| Crystal | Method | Remark | E_form [eV/atom] |
|---|---|---|---|
| glassy 61.3Al2O3·21ZrO2·17.7SiO2 | ML-r²SCAN+rVV10 | a learned potential made the glass | -3.25 |
| glassy 81.9SiO2·11.7TiO2·3.7Al2O3·2.7B2O3 | ML-r²SCAN+rVV10 | a learned potential made the glass | -2.99 |
| non-crystalline Co73W27 | ML-r²SCAN | a learned potential made the glass | 0.25 |
| glassy Si0.72Al0.28O0.115N1.163 | ML-r²SCAN+rVV10 | a learned potential made the glass | -1.31 |
| amorphous Si72Al15P13 oxide | ML-r²SCAN+rVV10 | a learned potential made the glass | -2.90 |
| amorphous S oxynitride with 50% N | ML-r²SCAN+rVV10 | a learned potential made the glass | -0.83 |
| glassy Si8As19Se73 | ML-r²SCAN+rVV10 | a learned potential made the glass | -0.08 |
| glassy 63.7ZnO-27.4Ga2O3-8.9SiO2 (mol%) | ML-r²SCAN+rVV10 | a learned potential made the glass | -1.90 |
| amorphous Co67B33 | ML-r²SCAN | a learned potential made the glass | -0.02 |
| non-crystalline Mo78W4P18 | ML-r²SCAN | a learned potential made the glass | 0.02 |
| glassy Al0.52La0.48O0.051N0.966 | ML-r²SCAN+rVV10 | a learned potential made the glass | -1.70 |
| glassy 60.3ZnO-33.9GeO2-5.8Ga2O3 (mol%) | ML-r²SCAN+rVV10 | a learned potential made the glass | -1.70 |
| amorphous As6P4Se90 | ML-r²SCAN+rVV10 | a learned potential made the glass | 0.07 |
| glassy 90.7SiO2·4.9Al2O3·4.4B2O3 | ML-r²SCAN+rVV10 | a learned potential made the glass | -2.95 |
| amorphous Si51Ba25Al24 oxynitride with 39% N | ML-r²SCAN+rVV10 | a learned potential made the glass | -2.38 |
| glassy 47.9HfO2-22.7Al2O3-29.4SiO2 (mol%) | ML-r²SCAN+rVV10 | a learned potential made the glass | -3.34 |
| glassy Nb9Si13C75H3 (2.781 g/cm3) | ML-r²SCAN+rVV10 | a learned potential made the glass | 0.44 |
| non-crystalline Zr60Ni17Cu17Si6 | ML-r²SCAN | a learned potential made the glass | -0.20 |
| glassy 56.7SnO2-32.2ZnO-6.1Ga2O3-5In2O3 (mol%) | ML-r²SCAN+rVV10 | a learned potential made the glass | -1.74 |
| glassy Si34As32Te34 | ML-r²SCAN+rVV10 | a learned potential made the glass | 0.06 |
| glassy 35.5Al2O3-25.8La2O3-38.7TiO2 (mol%) | ML-r²SCAN+rVV10 | a learned potential made the glass | -3.46 |
| glassy 60.1BaO-28.7Ta2O5-11.2Ga2O3 (mol%) | ML-r²SCAN+rVV10 | a learned potential made the glass | -3.06 |
| glassy P27S73 | ML-r²SCAN+rVV10 | a learned potential made the glass | -0.13 |
| glassy Ga58Ge34Se8 | ML-r²SCAN+rVV10 | a learned potential made the glass | 0.07 |
| glassy 56.2La2O3-22.3Nb2O5-21.4SnO2 (mol%) | ML-r²SCAN+rVV10 | a learned potential made the glass | -3.33 |
| glassy Ge71N29 (2.448 g/cm3) | ML-r²SCAN+rVV10 | a learned potential made the glass | 0.09 |
| glassy Ge14Sb17S69 | ML-r²SCAN+rVV10 | a learned potential made the glass | -0.18 |
| amorphous Sb57In43 oxide | ML-r²SCAN+rVV10 | a learned potential made the glass | -1.66 |
| glassy Hf35Sb36Se29 | ML-r²SCAN+rVV10 | a learned potential made the glass | -0.66 |
| glassy Ta28Te9S63 | ML-r²SCAN+rVV10 | a learned potential made the glass | -0.87 |
| glassy Hf0.54Al0.24Si0.22O1.166N0.476 | ML-r²SCAN+rVV10 | a learned potential made the glass | -2.82 |
| amorphous B80H20 at 1.842 g/cm³ | ML-r²SCAN+rVV10 | a learned potential made the glass | 0.16 |